# ML estimates for known or invented materials

ML-r²SCAN+rVV10 predicts that the Au(110) [Fm-3m]/BAs(111)B [F-43m] interface (remark: this method failed a lab check) has an ideal work of separation of 1.95 J m⁻². ML-r²SCAN+rVV10 gives the C(0001) [P6<sub>3</sub>/mmc]/Ca<sub>2</sub>AsI(0001) [R-3m] interface (remark: this method failed a lab check) an ideal work of separation of 0.14 J m⁻². ML-r²SCAN+rVV10 gives the SrO<sub>2</sub>(001) [I4/mmm]/PbS(111) [Fm-3m] interface, lattice match 2 (remark: this method failed a lab check) an ideal work of separation of 0.32 J m⁻². ML-r²SCAN+rVV10 gives C2/m CuNbO3(110) on Pnma LaScO3(100) (remark: this method failed a lab check) an ideal work of separation of 1.71 J m⁻². ML-r²SCAN+rVV10 predicts that the Nb<sub>4</sub>AlC<sub>3</sub>(0001) [P6<sub>3</sub>/mmc]/Sc<sub>2</sub>Te<sub>3</sub>(001) [Fddd] interface (remark: this method failed a lab check) has an ideal work of separation of 1.96 J m⁻². ML-r²SCAN+rVV10 predicts that the NaBr(110) [Fm-3m]/PbTi<sub>3</sub>O<sub>7</sub>(001) [P2<sub>1</sub>/m] interface (remark: this method failed a lab check) has an ideal work of separation of 0.62 J m⁻². ML-r²SCAN+rVV10 gives the Ga<sub>2</sub>Te<sub>5</sub>(101) [I4/m]/TbMg(111) [Pm-3m] interface (remark: this method failed a lab check) an ideal work of separation of 2.82 J m⁻². ML-r²SCAN+rVV10 predicts that the Si<sub>3</sub>Ge(112) [P-4m2] [diamond structure (110)]/ScAlN<sub>2</sub>(100) [Pmc2<sub>1</sub>] [wurtzite (11-20)] interface (remark: this method failed a lab check) has an ideal work of separation of 2.09 J m⁻². ML-r²SCAN+rVV10 predicts that I41/amd In2S3(001) on I41/a ZrGeO4(001) (remark: this method failed a lab check) has an ideal work of separation of 0.65 J m⁻². ML-r²SCAN+rVV10 predicts that Pa-3 RuTe2(100) on Pnma LaYO3(001) (remark: this method failed a lab check) has an ideal work of separation of 0.96 J m⁻². ML-r²SCAN+rVV10 predicts that Fm-3m MgO(100) on I-42d CuInSe2(110) (remark: this method failed a lab check) has an ideal work of separation of 0.36 J m⁻². ML-r²SCAN+rVV10 predicts that the TiAl(110) [P4/mmm]/Cu<sub>2</sub>ZnSnSe<sub>4</sub>(100) [I-4] interface (remark: this method failed a lab check) has an ideal work of separation of 1.94 J m⁻². ML-r²SCAN+rVV10 predicts that the ZnSe(100) [F-43m]/SrTe(100) [Fm-3m] interface (remark: this method failed a lab check) has an ideal work of separation of 0.62 J m⁻². ML-r²SCAN+rVV10 gives the TaAs(001) [I4<sub>1</sub>md]/AlSb(110) [F-43m] interface (remark: this method failed a lab check) an ideal work of separation of 2.73 J m⁻². ML-r²SCAN+rVV10 predicts that Cmcm SrSn(010) on R-3 Zn2SiO4(11-20) (remark: this method failed a lab check) has an ideal work of separation of 1.53 J m⁻². ML-r²SCAN+rVV10 predicts that the ThOTe(001) [P4/nmm]/InAs(110) [F-43m] interface (remark: this method failed a lab check) has an ideal work of separation of 0.25 J m⁻². ML-r²SCAN+rVV10 gives P-421c Pd4Se(001) on P63/mmc Ta2AlC(0001) (remark: this method failed a lab check) an ideal work of separation of 5.15 J m⁻². ML-r²SCAN+rVV10 predicts that the IrO<sub>2</sub>(101) [P4<sub>2</sub>/mnm]/C(111) [Fd-3m] interface, lattice match 3 (remark: this method failed a lab check) has an ideal work of separation of 5.10 J m⁻². ML-r²SCAN+rVV10 predicts that P42/nmc Zn3P2(100) on 6H SiC(0001)B (remark: this method failed a lab check) has an ideal work of separation of 2.50 J m⁻². ML-r²SCAN+rVV10 predicts that the Mo(110) [Im-3m]/ZrGeTe<sub>4</sub>(010) [Cmc2<sub>1</sub>] interface, lattice match 2 (remark: this method failed a lab check) has an ideal work of separation of 1.78 J m⁻². ML-r²SCAN+rVV10 gives the Ta<sub>2</sub>Ni(211) [I4/mcm]/K<sub>2</sub>S(110) [Fm-3m] interface (remark: this method failed a lab check) an ideal work of separation of 1.35 J m⁻². ML-r²SCAN+rVV10 predicts that I-42m Cu2CdSnS4(001) on P4/nmm SrHCl(001) (remark: this method failed a lab check) has an ideal work of separation of 0.40 J m⁻². ML-r²SCAN+rVV10 predicts that the Hf<sub>5</sub>Ge<sub>3</sub>(10-10) [P6<sub>3</sub>/mcm]/RhAlN<sub>2</sub>(100) [Pmc2<sub>1</sub>] [wurtzite (11-20)] interface (remark: this method failed a lab check) has an ideal work of separation of 4.36 J m⁻². ML-r²SCAN+rVV10 predicts that the Pd<sub>3</sub>S(001) [Cmcm]/GaN(100) [F-43m] interface (remark: this method failed a lab check) has an ideal work of separation of 3.01 J m⁻². ML-r²SCAN+rVV10 gives the Na<sub>3</sub>OCl(100) [Pm-3m]/HfO<sub>2</sub>(100) [P4<sub>2</sub>/nmc] interface (remark: this method failed a lab check) an ideal work of separation of 1.81 J m⁻². ML-r²SCAN+rVV10 predicts that the CaO(100) [Fm-3m]/InGaZnO<sub>4</sub>(11-20) [R3m] interface (remark: this method failed a lab check) has an ideal work of separation of 1.12 J m⁻². ML-r²SCAN+rVV10 gives the CaMg<sub>2</sub>Bi<sub>2</sub>(0001) [P-3m1]/Ga<sub>2</sub>Se<sub>3</sub>(010) [Cc] interface (remark: this method failed a lab check) an ideal work of separation of 0.72 J m⁻². ML-r²SCAN+rVV10 gives I-42d CdSiAs2(101) on C2/c SrSiO3(11-1) (remark: this method failed a lab check) an ideal work of separation of 0.55 J m⁻². ML-r²SCAN+rVV10 gives P63/mmc Cr2AlC(0001) on Pm-3m LaSn3(110) (remark: this method failed a lab check) an ideal work of separation of 3.02 J m⁻². ML-r²SCAN+rVV10 gives the CoSi<sub>2</sub>(110) [Fm-3m]/SnSe(100) [Pnma] interface (remark: this method failed a lab check) an ideal work of separation of 0.95 J m⁻². ML-r²SCAN+rVV10 predicts that the GaF<sub>3</sub>(01-12) [R-3c]/SrMg<sub>2</sub>As<sub>2</sub>(0001) [P-3m1] interface, lattice match 2 (remark: this method failed a lab check) has an ideal work of separation of 0.80 J m⁻². ML-r²SCAN+rVV10 predicts that the TiSi<sub>2</sub>(111) [Fddd]/InGaSb<sub>2</sub>(112) [P-4m2] [zincblende (110)] interface (remark: this method failed a lab check) has an ideal work of separation of 1.00 J m⁻².